Approximate values from a learned model for materials that may not exist (not simulated directly).

We ran an ML model of a dielectric-dependent hybrid+SOC on the SrSnO3/Pb0.5Ba0.5SnO3 interface grown on KNbO3(001) (remark: this method failed a lab check) and found that its conduction band offset Ec(Ba0.5Pb0.5SnO3) − Ec(SrSnO3) is -0.52 eV.

When a Va_Ni center in Ag1 Ni1 O4 V1 (space group R-3) (in the growth limit that most favours this defect) is calculated with ML-r2SCAN with HSE06 band edges (remark: further charges may be stable), the midgap formation energy is 1.19 eV.

We ran ML-r2SCAN+rVV10 on amorphous boron magnesium oxide (Mg/(B+Mg) = 0.08) (remark: a learned potential made the glass) and found that its E_form is -2.59 eV atom⁻¹.

When the In0.1875Ga0.8125As0.6875Sb0.3125/Ga0.3125In0.6875P interface grown on GaAs(001) is calculated with ML-HSE06+SOC (remark: this method failed a lab check), the conduction band offset Ec(In0.6875Ga0.3125P) − Ec(In0.1875Ga0.8125As0.6875Sb0.3125) is 0.05 eV.

When Ge (110) contacted by VNi3 is calculated with ML-r2SCAN, the energy per unit interface area is 0.68 J/m².

When amorphous HfTiLaGeOx (Hf:Ti:La:Ge = 43:24:20:13) is calculated with ML-r2SCAN+rVV10 (remark: a learned potential made the glass), the Young's modulus is 112 GPa.

When the In0.4375Ga0.5625As0.125P0.875/Ga0.6875In0.3125P interface grown on GaAs(001) is calculated with ML-HSE06+SOC (remark: this method failed a lab check), the valence band offset Ev(In0.4375Ga0.5625As0.125P0.875) − Ev(In0.3125Ga0.6875P) is 0.02 eV.

We ran ML-r2SCAN+rVV10 with HSE06 band edges on tetragonal CaHCl (001) deposited on orthorhombic Ca2Si (011) and found that its valence band offset Ev(CaHCl) − Ev(Ca2Si) is -4.55 eV.